Surrogate-model predictions

| formula | system | theory | remark | result |
|---|---|---|---|---|
| monoclinic HfO2 | interstitial Co directly beside Ba at a site normally held by Hf | ML-estimated HSE06 | shallow levels aren't counted | energy of the 0/-1 transition above the valence band top 3.27 eV |
| 3C-SiC | arsenic at a carbon site next to barium at a carbon site | estimated HSE06 | - | binding energy of the complex formed via As_C(+1) + Ba_C(-1) → As_C–Ba_C(0) 0.53 eV |